ML-DFT (r2SCAN) predicts that Sc2CS in P6_3/mmc has an ε″(633 nm) of 10.2.
ML-DFT (r2SCAN) gives Hf3Fe8Si2Ge5Ir12 in F-43m an ε″(633 nm) of 23.4.
ML-DFT (r2SCAN) gives Ti6C5Sb in P-3m1 an ε″(633 nm) of 16.6.
ML-DFT (r2SCAN) predicts that W14SnSb in P-6m2 has an ε″(633 nm) of 27.7.
ML-DFT (r2SCAN) gives Sc3ZnNi12Pd in Pmma an ε″(633 nm) of 24.3.
ML-DFT (r2SCAN) gives La2Sc2Co5CuIr2C2 in Amm2 an ε″(633 nm) of 22.7.
ML-DFT (r2SCAN) predicts that Mn5Mo4Rh15 in R-3c has an ε″(633 nm) of 40.4.
ML-r2SCAN+rVV10 gives SrAg3Te3 in P6_3/m an ε″(633 nm) of 0.8.
ML-DFT (r2SCAN) predicts that Y6MgAl3 in P2_1/m has an ε″(633 nm) of 19.1.
ML-DFT (r2SCAN) gives SrAgTm2In in Imm2 an ε″(633 nm) of 12.9.
ML-DFT (r2SCAN) gives Sr4Pd2In in R-3m an ε″(633 nm) of 8.0.
ML-DFT (r2SCAN) gives Fe2Ga3 in I4/m an ε″(633 nm) of 22.3.
ML-DFT (r2SCAN) gives Ca5Al3Cu4Pt10 in Pbam an ε″(633 nm) of 18.9.
ML-DFT (r2SCAN) predicts that Sc2Ta3TiInB2 in P4/mbm has an ε″(633 nm) of 19.0.
ML-DFT (r2SCAN) predicts that Zn3Co2CuAgMo in Cm has an ε″(633 nm) of 28.0.
ML-DFT (r2SCAN) gives Hf2LaTi3N6 in C2/m an ε″(633 nm) of 5.6.
ML-DFT (r2SCAN) gives Cr4CuNi18Pt in Pmmn an ε″(633 nm) of 29.9.
ML-DFT (r2SCAN) gives La3Rh4Si2 in C2/m an ε″(633 nm) of 20.7.
ML-DFT (r2SCAN) gives Ca2In3Zn4 in Fmmm an ε″(633 nm) of 22.5.
ML-DFT (r2SCAN) predicts that Ba6Mg5Ag in Cmmm has an ε″(633 nm) of 11.7.
ML-DFT (r2SCAN) predicts that Mg2Ag3Ga in P2/m has an ε″(633 nm) of 23.5.
ML-DFT (r2SCAN) predicts that GeCu2Zn in F-43m has an ε″(633 nm) of 27.8.
ML-DFT (r2SCAN) gives Gd3Zn9Cu2 in P2_1/m an ε″(633 nm) of 19.4.
ML-DFT (r2SCAN) gives Zn10CoRhAu4 in I4/mmm an ε″(633 nm) of 20.9.
ML-DFT (r2SCAN) gives Ir4CuZn in P4/mmm an ε″(633 nm) of 33.4.
ML-DFT (r2SCAN) gives Mg3Al3IrPtAu2 in P1 an ε″(633 nm) of 14.3.
ML-DFT (r2SCAN) gives CaCu7BiP4 in P63mc an ε″(633 nm) of 15.7.
ML-DFT (r2SCAN) predicts that Gd2RuFe6 in Pbam has an ε″(633 nm) of 25.0.
ML-DFT (r2SCAN) gives Ti3Cu12Si in P4/mmm an ε″(633 nm) of 19.5.
ML-DFT (r2SCAN) predicts that Sn4LiO2 in Cmcm has an ε″(633 nm) of 14.8.
ML-DFT (r2SCAN) gives Y3NS2 in P-3m1 an ε″(633 nm) of 1.3.
ML-DFT (r2SCAN) predicts that Hf4Fe3Ir in Pmmm has an ε″(633 nm) of 21.0.